To the reader: each result here is what a machine-learned model estimates the named functional would give, not a calculation or measurement. Some random noise has been added.

For the defect-pair binding energy (all species neutral, positive for attraction) for a complex of Se on the Si sublattice and Hf on a host lattice site at nearest-neighbour separation in Si, the surrogate HSE06 value is 1.33 eV.
The relaxed separation work for Cu(111)/SrO-ended cubic perovskite-type SrTiO3(001) with 1.1e15 atoms/cm² of C between film and substrate (remark: not checked against measurements), according to surrogate r2SCAN, is 0.5 J/m².
In surrogate r2SCAN, the bulk-to-interface transfer energy (dopant energy at the best interface site minus that in the semiconductor) associated with an interface between Hf2Cu and Si(001) containing substitutional Ge (remark: an idealized interface) is about 0.2 eV.
Property: defect-pair binding energy (all species neutral, positive for attraction); system: an interstitial W atom adjacent to the Ta_i defect in GaP; surrogate HSE06 value: 1.39 eV.
The table lists the surrogate r2SCAN solute segregation energy (energy with the dopant at its preferred interface site less that with it in the semiconductor) for an extra Mn atom between lattice sites at the Zr/Si(111) interface (remark: an idealized interface) as -2.8 eV.
Within surrogate HSE06, the overall binding energy for the dopant-decorated vacancy B3SV in silicon (remark: all defects neutral) comes to 4.8 eV.
The value we adopt for the surrogate HSE06 complex binding energy (sum of the two neutral formation energies minus that of the neutral pair) of Be substituting for Hf paired with the Al_i defect at nearest-neighbour distance in monoclinic HfO2 is about 7.2 eV.
The table lists the surrogate r2SCAN+rVV10 work of separation after relaxation for Ni(001) on rock salt-type TaN(001) with Cl at 0.62 monolayer coverage between them (remark: this method has passed no lab check, and failed one on pairs that react) as 1.3 J/m².
Surrogate HSE06 | an interstitial Al atom trapped by a vacancy whose nearest neighbours include two Bi in Ge (remark: all defects neutral) | interstitial trapping energy | 3.1 eV
The surrogate HSE06 neutral-pair binding energy for the V_Zn defect adjacent to Be occupying one Zn site in zinc-blende ZnTe is 0.8 eV.
